Machine-learning estimates, not calculations

Crystal & Method & Remark & Result \\
\hline
CoSn2(110) (I4/mcm)/CuInTe2(110) (I-42d) & surrogate r2SCAN+rVV10 & this method failed a lab check: work of separation & separation work 0.8 J/m2 \\
NbB(111) (Cmcm)/MoGe2(001) (Pnma) & surrogate r2SCAN+rVV10 & - & separation work 3.7 J/m2 \\
Fm-3m Ac(100) on Fd-3m ScNi2(110) & surrogate r2SCAN+rVV10 & - & separation work 2.8 J/m2 \\
Cmcm BaZnOS(110) on I4/mmm Sm2O2Te(101) & surrogate r2SCAN+rVV10 & - & separation work 1.4 J/m2 \\
W(100) (Pm-3n)/WB2(0001) (P63/mmc) & surrogate r2SCAN+rVV10 & - & separation work 6.5 J/m2 \\
Pb(111) on Nb2C(0001) (anti-CdI2 structure) & surrogate r2SCAN+rVV10 & this method has passed no lab check, and failed one on pairs that react & ideal work of separation (W_sep) 2.7 J/m2 \\
Cmcm ScGe(001) on Pmmn Cu3Ge(100) & surrogate r2SCAN+rVV10 & - & separation work 2 J/m2 \\
Ru(10-10) (P63/mmc)/CdZnTe2(100) (P-4m2) [zincblende (110)] & surrogate r2SCAN+rVV10 & this method failed a lab check: work of separation & separation work 2.1 J/m2 \\
Ti2AlC(0001) (P63/mmc)/InP(111)B (F-43m) & surrogate r2SCAN+rVV10 & this method failed a lab check: work of separation & separation work 3.8 J/m2 \\
R-3m PtCoO2(01-12) on P63/mmc Ho(0001) & surrogate r2SCAN+rVV10 & - & separation work 4.4 J/m2 \\
YH2(110) (Fm-3m)/Ni3N(11-21) (P6322) & surrogate r2SCAN+rVV10 & - & separation work 2.5 J/m2 \\
Pd(001) bonded to CrB-type YSi(111) & surrogate r2SCAN+rVV10 & this method has passed no lab check, and failed one on pairs that react & ideal work of separation (W_sep) 3.9 J/m2 \\